# Approximate values from a learned model

We ran ML-r²SCAN+rVV10 on B10H18Si2Sn (space group C2/c, No. 15) and found that its estimated smallest direct band-gap energy E_g,dir is 3.93 eV. When YbSr2AsCl3 (space group P4/mmm, No. 123) is calculated with ML-HSE06, the estimated smallest direct band-gap energy E_g,dir is 1.61 eV. When Ba3Hg9Bi16O36 (space group C2) is calculated with ML-HSE06, the estimated smallest direct band-gap energy E_g,dir is 2.98 eV. When GaBN2 (space group Pna2_1, No. 33) is calculated with ML-r2SCAN, the estimated smallest direct band-gap energy E_g,dir is 4.44 eV. We ran ML-r²SCAN+rVV10 on C18H38Cl4CrO4Zn2 (space group P-1) and found that its estimated smallest direct band-gap energy E_g,dir is 1.52 eV. When OsTl2I6 (space group P2_1/c, No. 14) is calculated with ML-HSE06, the estimated smallest direct band-gap energy E_g,dir is 1.01 eV. We ran ML-r2SCAN on TaYO4 (space group C2/m, No. 12) and found that its estimated smallest direct band-gap energy E_g,dir is 4.59 eV. When TaPrSr2O6 (space group I4/m, No. 87) is calculated with ML-HSE06 (remark: 4f levels left out), the estimated smallest direct band-gap energy E_g,dir is 5.36 eV. We ran ML-HSE06 on V2YI6 (space group P-31m, No. 162) and found that its estimated smallest direct band-gap energy E_g,dir is 2.63 eV. When Na2SrC3N3O3 (space group P21/c) is calculated with ML-r2SCAN, the estimated smallest direct band-gap energy E_g,dir is 4.45 eV. We ran ML-HSE06 on Be3HgO4 (space group I-4m2, No. 119) and found that its estimated smallest direct band-gap energy E_g,dir is 2.80 eV. When Ca2GdMg3MnAs5 (space group P1) is calculated with ML-HSE06, the estimated smallest direct band-gap energy E_g,dir is 1.45 eV.